Formula	Theory	γ_int [J m-2]
titanium monoboride/InAlAs2 (001) contact	ML-r2SCAN	1.2
calcium/AlGaN2 (000-1) contact	ML-r2SCAN	-0.1
Rh2P on N-terminated diamond(001)	ML-r2SCAN	3.9
Ru2P on Si(001), with segregated H	ML-r2SCAN	0.2
molybdenum disilicide/Cd2SeTe (001) contact	ML-r2SCAN	1.9
lutetium/silicon (100) contact, with Se segregation	ML-r2SCAN	-2.0
BeAu/zinc telluride (110) contact	ML-r2SCAN	0.8
Ni3Sb/indium arsenide (110) contact	ML-r2SCAN	0.6
Ca2In/silicon (111) contact	ML-r2SCAN	0.1
MgRh/AlGaN2 (10-10) contact	ML-r2SCAN	1.5
RhSn2/zinc sulfide (001) contact	ML-r2SCAN	1.0
VPd2/CdZnTe2 (001) contact	ML-r2SCAN	0.6
Gd on diamond(001)	ML-r2SCAN	2.1
ScNi2Ga/AlGaN2 (0001) contact	ML-r2SCAN	0.4
hafnium monosilicide/boron phosphide (110) contact	ML-r2SCAN	1.5
Pt3Si/α-Ga2O3 (0001) contact	ML-r2SCAN	0.9
RuZn3/AlGaN2 (0001) contact	ML-r2SCAN	1.3
CaBi2/InGaP2 (001) contact	ML-r2SCAN	-0.3
YGe/3C-SiC (110) contact	ML-r2SCAN	2.0
ErPt2/AlGaN2 (10-10) contact	ML-r2SCAN	0.9
NbAu2/6H-SiC (0001) contact	ML-r2SCAN	1.8
AuGa on ZnTe(001)	ML-r2SCAN	0.6
nickel/indium arsenide (100) contact	ML-r2SCAN	0.8
Nb3Ga/aluminum arsenide (001) contact	ML-r2SCAN	0.7
lanthanum disilicide/aluminum nitride (0001) contact	ML-r2SCAN	1.5
scandium/boron arsenide (110) contact	ML-r2SCAN	-2.6
ZrBi on Ge(111)	ML-r2SCAN	0.2
TiP on AlP(001)	ML-r2SCAN	1.4
TaIr/aluminum nitride (10-10) contact	ML-r2SCAN	2.4
Hf2Cu/cadmium telluride (001) contact	ML-r2SCAN	0.3
IrSn2/β-Ga2O3 (100) contact	ML-r2SCAN	1.3
NbIr/gallium phosphide (100) contact	ML-r2SCAN	0.8